formula & symmetry & case & theory & remark & result \\
\hline
orthorhombic CaNbO$_3$ & - & - & ML-r²SCAN+rVV10 & - & modulus of rigidity 82 GPa \\
MgTiB$_4$ & P6/mmm & neutral vacancy on the Ti sublattice ($\mathrm{V_{Ti}}$), in the titanium-rich limit & ML-r²SCAN & - & ΔE$_f$ 5.52 eV \\
tungsten-tantalum-boron amorphous alloy (56 at.% W, 26 at.% Ta and 18 at.% B) & - & - & ML-r²SCAN & a learned potential made the glass & density 16.53 g/cm3 \\
Lu$_3$Pt/a-SiO$_2$ & - & - & ML-r²SCAN & a learned potential made the glass; this method failed a lab check & effective work function 3.28 eV \\
In$_{0.625}$Ga$_{0.375}$As$_{0.6875}$P$_{0.3125}$/Hg$_x$Zn$_{1-x}$Se (x = 0.3125) interface on In$_{0.625}$Al$_{0.375}$As(001) & - & - & ML-HSE06+SOC & this method failed a lab check & band offset CBM(Hg$_{0.3125}$Zn$_{0.6875}$Se) − CBM(In$_{0.625}$Ga$_{0.375}$As$_{0.6875}$P$_{0.3125}$) -0.02 eV \\
In$_x$Ga$_{1-x}$Sb (x = 0.625)/Zn$_x$Mg$_{1-x}$Se (x = 0.875) interface on InP(001) & - & - & ML-HSE06+SOC & this method failed a lab check & band offset CBM(Zn$_{0.875}$Mg$_{0.125}$Se) − CBM(In$_{0.625}$Ga$_{0.375}$Sb) 0.07 eV \\
Sc3La2Co4Rh6Al5 & P4mm & (110) surface & ML-r²SCAN & - & specific surface energy 1.72 J/m2 \\
Ta$_3$Bi$_5$As$_2$O$_{20}$ (1 1 0) surface & I$\bar{4}$ & - & ML-r²SCAN & - & ionization energy 6.37 eV \\
In0.5625Ga0.4375As/In0.1875Al0.8125As on GaAs(001) & - & - & ML-HSE06+SOC & this method failed a lab check & band offset CBM(In$_{0.1875}$Al$_{0.8125}$As) − CBM(In$_{0.5625}$Ga$_{0.4375}$As) 0.59 eV \\
orthorhombic RuB$_2$(110)/cubic Ca$_3$SnO(110) stack & - & - & ML-r²SCAN+rVV10 with HSE06 band edges & this method failed a lab check & n-type SBH 0.64 eV \\
amorphous SiO$_2$/HfO$_2$ with a dipole layer of Ti oxide (3.6×10¹⁴ cations/cm²) & - & - & ML-r²SCAN & a learned potential made the glass; this method failed a lab check; the HfO2 is largely crystalline & threshold voltage shift -0.090 V \\
LiAgSb$_2$F$_{12}$ (1 1 $\bar{1}$) surface & Pm & from the bulk band edges & ML-HSE & - & ionization energy 9.69 eV \\
I41md NbP(101) on I4/mmm Ba2SnO4(001) & - & - & ML-r²SCAN+rVV10 & this method failed a lab check & ideal work of separation 1.06 J/m2 \\
Ge(SO$_3$)$_2$ & Pa$\bar{3}$ & O self-interstitial ($\mathrm{O_{i}}$), under the most favorable growth conditions for the defect & ML-r²SCAN with HSE06 band edges & further charges may be stable & defect formation energy E^f for a mid-gap Fermi level 3.22 eV \\
CaSi/3C-SiC(100) Schottky contact & - & - & ML-r²SCAN with HSE06 band edges & this method failed a lab check & n-type SBH 0.37 eV \\
NiMg$_2$ (10$\bar{1}$1) surface & P6$_3$/mmc & - & ML-r²SCAN & - & ΔE$_{ads}$(OH) at the r²SCAN level -1.88 eV \\
β-AlGaO$_3$/β-(Al$_x$In$_{1-x}$)$_2$O$_3$ (x = 0.75) interface on β-AlGaO$_3$($\bar{2}$01) & - & - & an ML model of a dielectric-dependent hybrid+SOC & this method failed a lab check & band offset VBM(β-AlGaO$_3$) − VBM(β-Al$_{1.5}$In$_{0.5}$O$_3$) -0.24 eV \\
NaAl(NH2)4 & P21 & - & ML-r²SCAN+rVV10 & without LO-TO splitting & top zone-centre optical mode 3734 cm⁻¹ \\
MnCrHfO$_7$ & P$\bar{3}$ & temperature: 300 & ML-r²SCAN & - & Tr(κ$_L$)/3 of the isotopically pure material at 300 K (BTE, r2SCAN functional) 6.4 W/m-K \\
LuOBr in bilayer form & - & - & ML-r²SCAN+rVV10 & this method failed a lab check & W$_{sep}$ 0.272 J/m2 \\
amorphous Ga38Na38In24 oxide & - & - & ML-r²SCAN+rVV10 & a learned potential made the glass & Young's modulus 73 GPa \\
K$_2$Na$_2$Bi$_2$O$_5$ & Pnna & - & ML-r²SCAN & - & static dielectric constant 8.5 \\
amorphous Hf0.8Ba0.2O1.8 on monolayer MoTe2 & - & - & ML-r²SCAN with hybrid band edges & a learned potential made the glass; this method failed a lab check & band offset CBM(Hf$_{0.8}$Ba$_{0.2}$O$_{1.8}$) − CBM(MoTe$_2$) 2.41 eV \\
CaGd$_3$Tb$_4$N$_8$ (1 1 1) surface & Cmmm & - & ML-r²SCAN & - & electron work function 3.24 eV \\